Predictions of a model fitted to DFT for known or invented materials (not calculations):

crystal & method & remark & unrelaxed work of adhesion [J/m^2] \\
\hline
crystalline AlZrN₂/Al₂O₃ interface, interfacial oxygen 4.5 nm⁻² & ML-r²SCAN & a learned potential made the glass & 4.37 \\